Estimates only: a machine-learned model predicted what each named method would give, and no value below is a calculation or measurement. Some random noise has been added.

The solute segregation energy (energy with the dopant at its preferred interface site less that with it in the semiconductor) for substitutional Sn at the junction of ScB12 and Si(001) (remark: an idealized interface), according to ML-estimated r2SCAN, is about -0.46 eV.
As for the Ag interstitial at the plane of contact between Sc2Sb (relaxed from COD 8100587) and SiGe(001) (remark: an idealized interface), the segregation energy per atom (most stable interface position minus a position inside the semiconductor) with ML-estimated r2SCAN comes out at -2.3 eV.
Density functional theory with ML-estimated r2SCAN puts the interface segregation energy (lowest-energy interface site minus semiconductor bulk site) for Fe at an interstitial site at the plane of contact between Hf5Si3 (Mn5Si3 type) and Ge(001) (remark: an idealized interface) at -3.0 eV.
The value we adopt for the ML-estimated r2SCAN segregation energy (dopant energy at the best interface site minus that inside the semiconductor) of Mg on a host lattice site where Pb meets Si(111) (remark: an idealized interface) is -1.4 eV.
Density functional theory with ML-estimated r2SCAN puts the segregation energy (final minus initial energy as the dopant leaves the semiconductor interior for the best interface site) for an extra Nb atom between lattice sites at the interface between PtGe2 and Ge(111) (remark: an idealized interface) at -2.72 eV.
For the interfacial dopant segregation energy for a substitutional Al atom at the interface of Si(001) with an overlayer of Rh2Ge (Co2Si type) (remark: an idealized interface), the ML-estimated r2SCAN value is about -1.7 eV.
In this work, the segregation energy (energy change on moving the dopant from inside the semiconductor to its most stable interface site) for a substitutional Al atom at the buried interface of Y3Au2-covered Si(001) (remark: an idealized interface) at the ML-estimated r2SCAN level is -1.8 eV.
The segregation energy (final minus initial energy as the dopant leaves the semiconductor interior for the best interface site) obtained with ML-estimated r2SCAN for an interface between amorphous Y0.9Hf0.1O1.55 and SiGe3(001) containing the Sb_Si substitutional defect (remark: an idealized interface; a learned potential made the glass) is -0.4 eV.
With the ML-estimated r2SCAN functional, the segregation energy per atom (most stable interface position minus a position inside the semiconductor) for substitutional C located at the Si(001)/amorphous HfSiO4 boundary (remark: an idealized interface; a learned potential made the glass) works out to about -0.7 eV.
For reference, the ML-estimated r2SCAN segregation energy (dopant energy at the best interface site minus that inside the semiconductor) for Sb substituting for Si located at the Si(001)/ScRu boundary (remark: an idealized interface) is -0.6 eV.
Using ML-estimated r2SCAN, we find that the dopant segregation energy for Nb at an interstitial site placed at the ZrVSi-on-Si(110) interface (remark: an idealized interface) is -1.8 eV.
Within the ML-estimated r2SCAN approximation, the best-site segregation energy (interface minus semiconductor interior) for amorphous Zn0.7Zr0.3O1.3 on Si(001) with Se substituting for Si at the interface (remark: an idealized interface; a learned potential made the glass) takes the value -1.0 eV.
Estimated segregation energy (minimum dopant energy over interface sites minus its energy within the semiconductor) for a single W interstitial at the buried interface of Hf-covered Ge(110) (remark: an idealized interface) (ML-estimated r2SCAN): -4.2 eV.
ML-estimated r2SCAN puts the dopant segregation energy (best interface site relative to the semiconductor interior, negative if the interface is preferred) for Pt at an interstitial site at an interface site in the amorphous SrO/SiGe(001) stack (remark: an idealized interface; a learned potential made the glass) at -1.2 eV.
Question: For substitutional Ga at the plane of contact between W and SiGe(110) (remark: an idealized interface), what is the minimum segregation energy (interface minus semiconductor interior, at the most favourable site) in ML-estimated r2SCAN? Answer: -0.3 eV.
In the ML-estimated r2SCAN description of amorphous Sc0.9Hf0.1O1.55 on Si(001) with one Li atom in an interstitial position at the interface (remark: an idealized interface; a learned potential made the glass), the bulk-to-interface segregation energy is about -1.9 eV.
